Surrogate-model predictions

| Crystal | Symmetry | Case | Method | Remark | Result |
|---|---|---|---|---|---|
| α-quartz SiO2 | - | C substituting for Si paired with substitutional Ga on the O sublattice | surrogate HSE06 | shallow levels aren't counted | thermodynamic +3/+2 level above the valence band 1.68 eV |
| monoclinic HfO2 | - | N at an O site beside B at a Hf site | estimated HSE06 | - | fixed-charge binding energy for B_Hf(-1) + N_O(-1) → B_Hf–N_O(-2) 0.13 eV |
| fluorite CaF2 | - | Ni atom at an interstitial site [+1] | ML-predicted r2SCAN | - | kinetic barrier to long-range diffusion 1.81 eV |
| InGaZnO4 | P2/m | Ti occupying one Zn site and the Li interstitial on neighbouring sites, an ordered alloy | estimated HSE06 | - | pair binding energy at total charge +3 -0.68 eV |